Estimates, from a fitted model

Panel (b): Rb19Hg7Te19H19C4N4, room-temperature ML-estimated E_g 1.80 eV.

In what follows, the ML-estimated bandgap of LaSe0.2S1.8 is taken as 2.08 eV.

Property summary for K0.2Rb0.8H2I3O9: ML-estimated energy gap, 4.9 eV.

What's the ML-estimated band gap energy of RbPSe2? It's 1.92 eV.